Formula	Space group	System	Functional	Remark	Result
3C-SiC (001) contacted by HfPd<sub>3</sub>	-	-	ML-r2SCAN with HSE06 band edges	this method failed a lab check	electron barrier 0.70 eV
tetragonal LiPd<sub>2</sub>Ga	P4/mmm	-	ML-r2SCAN	-	mean linear thermal expansion at 300 K 17.2 ppm/K
rhombohedral Ba<sub>3</sub>Mg<sub>3</sub>Pb<sub>2</sub>O<sub>8</sub>	R3m	(10-14) facet	ML-r2SCAN	-	surface energy 0.67 J/m²
hexagonal Ni<sub>2</sub>RhC	P6<sub>3</sub>/mmc	(10-10) facet	ML-r2SCAN	-	surface energy 1.92 J/m²
orthorhombic BaSrY<sub>2</sub>S<sub>5</sub>	Pbam	substitutional Li on the Sr site (LiSr), optimal growth conditions for forming the defect	ML-r2SCAN+rVV10 with HSE06 band edges	further charges may be stable	formation energy with Fermi level in mid gap 0.72 eV
cubic La<sub>3</sub>Rh<sub>3</sub>O<sub>11</sub>	Pn-3	-	ML-r2SCAN	-	shear modulus 63 GPa
CuAu(101) on LaPO4(010) (monazite structure)	-	-	ML-r2SCAN+rVV10 with HSE06 band edges	-	electron barrier 3.97 eV
amorphous Ge24Si7As15Ga45Se9	-	-	ML-r2SCAN+D3	a learned potential made the glass	formation energy -0.29 eV/atom